{"compound": "tetragonal SnO2(101)/cubic KCl(100)", "method": "ML-r2SCAN+rVV10", "remark": "this method failed a lab check", "work per unit area to separate the interface into two free surfaces [J/m^2]": 0.56}
{"compound": "tetragonal Ga2AsP(112) [zincblende (110)]/Ca2Al(001) (Pnma)", "method": "ML-r2SCAN+rVV10", "remark": "this method failed a lab check", "work per unit area to separate the interface into two free surfaces [J/m^2]": 1.57}